# Approximate values from a learned model for real and hypothetical materials (not simulated directly)

ML-r2SCAN run on WMn2Pt2 (space group C2/m) finished: absorption cross section per unit volume of a small sphere in water from 400 to 700 nm = 9.2 μm²/μm³
ML-r2SCAN run on Al2Ir3Pd3Au (space group No. 12) finished: absorption cross section per unit volume of a small sphere in water from 400 to 700 nm = 13.6 μm²/μm³